Calculated results with some random noise added

Within approximate HSE06, a complex of O in place of one N atom and Zr replacing an Al atom in wurtzite AlN is found to have a binding energy (positive if they attract) (O_N(-1) + Zr_Al(0) → O_N–Zr_Al(-1)) of 1.96 eV.
The Sn_Ge substitutional defect next to the Si vacancy in SiGe, ordered as zinc blende (the real alloy is random) was studied in approximate HSE06 (remark: Sn_Ge(0) can rearrange into a lower defect), where its energy released by the reaction Sn_Ge(0) + v_Si(-2) → Sn_Ge–v_Si(-2) equals 1.47 eV.
Within approximate HSE06, the Al_Ge-P_Ge complex in quartz-type GeO2 is found to have a charge-neutral pair binding energy of 5.02 eV.
Within approximate HSE06, a complex of the Al-on-B substitution and C substituting for N at nearest-neighbour separation in h-BN (P63/mmc) is found to have a binding energy associated with Al_B(0) + C_N(0) → Al_B–C_N(0) of -0.41 eV.
The La_Al-La_Al complex in α-Al2O3 was studied in approximate HSE06, where its binding energy for E_F pinned at the valence band's top equals -0.56 eV.
Within approximate HSE06, the first-neighbour pair formed by Bi on the Ge sublattice and a single As atom replacing Ge in diamond-cubic Ge (Fd-3m) is found to have a binding energy with pair and constituents neutral of 0.3 eV.
The nearest-neighbour configuration of the Li_Ga substitutional defect and an extra Be atom between lattice sites in hexagonal GaN was studied in approximate HSE06 (remark: Li_Ga–Be_i(0) can rearrange into a lower defect; Li_Ga–Be_i(0) is lower with its parts further apart; Li_Ga–Be_i can rearrange into a lower defect), where its binding energy (Fermi level at mid-gap) equals 3.66 eV.
Within approximate HSE06, a nearest-neighbor pair of a V_Ga vacancy and magnesium in place of one gallium atom in β-Ga2O3 (remark: Mg_Ga–v_Ga(-4) may not be converged; Mg_Ga–v_Ga can rearrange into a lower defect; v_Ga can rearrange into a lower defect) is found to have a binding energy (positive if they attract) (Mg_Ga(-1) + v_Ga(-3) → Mg_Ga–v_Ga(-4)) of -0.71 eV.